Estimates, from a fitted model

# ML-estimated index of refraction; ML-estimated rigidity [GPa]
Na0.7Ag0.3TlO2 2.39 28.5
Cd3BaTe4 2.85 14.9
ScI3 2.30 9.2
Pb0.552Hg0.0819Zn0.1911Sr0.175F2 1.69 23.5
SnNaK2F6 1.41 18.1
Sb2Se2.82S0.18O12 1.83 23.1
Zn(AlH3)2Br2 1.74 7.6
Na2BaSiO4 (P213) 1.66 34.7
Zn0.986Te0.755Sb0.0363Bi0.2227 3.27 22.6
SiGeO4 (No. 141) 1.71 68
K0.85Na0.15I 1.69 6.3
Fe5La3O12 2.24 59
NH4NiCl3 1.74 13.5
Al2SiO2.52F3.48H0.09 1.53 79
Na0.9Cs0.1AlH2CO5 1.54 30.2
In2Ru2S3O12 1.93 21.6